Values estimated by a neural network for materials that may not exist (not calculations):

At the ML-r2SCAN meta-GGA level, SrBa3Sb2O9 (P63/m, #176) (remark: without LO-TO splitting) shows a highest-frequency Γ mode without LO–TO splitting of 747 1/cm.
At the ML-r2SCAN+U level, Fe3B7O13I (R-3c, #167) (remark: without LO-TO splitting) shows a highest-frequency Γ mode without LO–TO splitting of 1405 1/cm.
At the ML-r2SCAN meta-GGA level, O5Ge3 (P63/mcm) (remark: without LO-TO splitting) shows a highest-frequency Γ mode without LO–TO splitting of 875 1/cm.
At the ML-r2SCAN meta-GGA level, TaSnInO6 (P321, #150) (remark: without LO-TO splitting) shows a highest-frequency Γ mode without LO–TO splitting of 790 1/cm.
According to ML-r2SCAN meta-GGA, MoK2O4 (Fd-3m, #227) (remark: without LO-TO splitting) has a highest-frequency Γ mode without LO–TO splitting of 922 1/cm.
At the ML-r2SCAN meta-GGA level, BiPt (P63/mmc, #194) (remark: without LO-TO splitting) shows a highest-frequency Γ mode without LO–TO splitting of 152 1/cm.
According to ML-PBEsol+U, RbK2PuO5 (Immm) (remark: without LO-TO splitting) has a highest-frequency Γ mode without LO–TO splitting of 742 1/cm.
According to ML-HSEsol, Rb4B9Se9 (P3m1, #156) (remark: without LO-TO splitting) has a highest-frequency Γ mode without LO–TO splitting of 1086 1/cm.
At the ML-r2SCAN meta-GGA level, Rh2Ga2As2O9 (Pbam, #55) (remark: without LO-TO splitting) shows a highest-frequency Γ mode without LO–TO splitting of 851 1/cm.
According to ML-r2SCAN+rVV10, W3Mo3Se4S8 (P-6m2, #187) (remark: without LO-TO splitting) has a highest-frequency Γ mode without LO–TO splitting of 464 1/cm.
At the ML-r2SCAN meta-GGA level, TiK2GeO5 (P4/nmm, #129) (remark: without LO-TO splitting) shows a highest-frequency Γ mode without LO–TO splitting of 898 1/cm.
At the ML-r2SCAN+U+rVV10 level, Se4H6Co2O6 (P21/c, #14) (remark: without LO-TO splitting) shows a highest-frequency Γ mode without LO–TO splitting of 3581 1/cm.